Rough figures, taken from calculations and perturbed at random.

The approximate HSE06 + SOC shift of the electron barrier for the indium dopant replacing silicon at site 1 of plane 1, next to 3 Ti, 2 Ge and 1 Si atoms, at the interface between Si0.5Ge0.5 and amorphous Ti0.62(Si,Ge)0.38 (sample 3) is about 0.02 eV.
In the approximate r2SCAN (VASP, unrelaxed, k points: 3) description of S for Si in the film (site 1, with 3 Ge and 1 Si as neighbours) at a contact of amorphous Ti0.50(Si,Ge)0.50 on Si0.5Ge0.5, wide sample 6, the segregation energy from the bulk is about -1.86 eV.
With the approximate r2SCAN (VASP, relaxed) functional, the segregation energy from the bulk for S in a void of the film (site 3, with 3 Ti and 2 Si as neighbours) at a contact of amorphous Ti0.62(Si,Ge)0.38 on Si0.5Ge0.5, sample 4 works out to -4.4 eV.
The segregation energy (from the interior of Si0.75Ge0.25) that approximate hybrid DFT (HSE06) assigns to B substituting for Ge or Si at the Si0.75Ge0.25/Si(110) heterointerface (areal density 1.19 × 10¹⁴ cm⁻²) (remark: the alloy is an ordered stand-in) is about 0.06 eV.
Property: migration barrier (in all three dimensions); system: Zn interstitial migration in cuprite cuprous oxide (Pn-3m, neutral charge state); approximate DFT (r2SCAN) value: 0.83 eV.
Applied to Pnma NiSi(111) on P42/mnm GeO2(100) (remark: this method failed a lab check: a barrier's change between two metals on one substrate), approximate r2SCAN+rVV10 with HSE06 band edges gives the hole barrier as about 2.8 eV.
In the case of In2Se3-tet on SnSe, the electron barrier from the lower sheet into the upper from approximate r2SCAN+rVV10 with HSE06 band edges is -0.9 eV.
For vacancy-mediated Mo diffusion on the Ag sublattice in silver (Ag), the solute-vacancy binding energy (positive if they attract) expected from approximate DFT (r2SCAN) is 0.04 eV.
